Formula & Symmetry & Method & Remark & Predicted band gap [eV] \\
\hline
triclinic Sr11Pb2Ge17O48 & No. 1 & ML-HSE & - & 2.83 \\
triclinic Zn3Cd8SnTe12 & No. 1 & ML-HSEsol & - & 1.11 \\
trigonal Pu2AmO6 & No. 164 & ML-HSE & - & 0.24 \\
orthorhombic Ca2Y4B3H3C6 & No. 62 & ML-HSE & - & 0.28 \\
monoclinic RbLaHgTe3 & No. 15 & ML-HSE & - & 1.80 \\
triclinic La6ZnAg6Hg3Te12S4 & No. 1 & ML-GW (G₀W₀@HSE06) & - & 1.68 \\
monoclinic Na4IrO4 & No. 12 & ML-HSE & - & 2.31 \\
monoclinic Ba4Ce2HfThN8 & No. 12 & ML-HSE & - & 1.46 \\
orthorhombic K3Mg4Sc4Nb3O19 & No. 30 & ML-HSE & - & 4.63 \\
monoclinic KZn(BF4)F2 & No. 6 & ML-HSE & - & 7.92 \\
Zr2Sc2IrRh3 & Cmmm & ML-HSE & - & 0.00 \\
AgNbO3 & P21/c & ML-DD-r2SCANH & - & 3.58 \\
tetragonal MgMn5O8 & No. 119 & ML-HSE & - & 2.32 \\
Ca3Sc3InCu4Te6S5 & P3m1 & ML-HSE & - & 0.86 \\
cubic Bi4Ir6O19 & No. 197 & ML-HSE & - & 0.00 \\
AgAuSn2Se4 & Fmm2 & ML-HSE & - & 0.00 \\
monoclinic Mn11Al(PO4)12 & No. 6 & ML-HSE & - & 2.08 \\
tetragonal CdGaAlSnP4 & No. 82 & ML-HSE & - & 2.04 \\
trigonal GaSeBr & No. 156 & ML-HSE06+D3 & - & 2.80 \\
Rb3SmSb2O6 & Cmc21 & ML-HSE & 4f levels left out & 3.89 \\
monoclinic CsKGaAlSe4 & No. 14 & ML-HSE & - & 3.43 \\
monoclinic C12H12Cu2O4S4 & No. 14 & ML-HSE & - & 2.69 \\
monoclinic CaB2H10C10 & No. 5 & ML-HSE & - & 3.42 \\
monoclinic RbAgAu2S2 & No. 12 & ML-HSE & - & 2.24 \\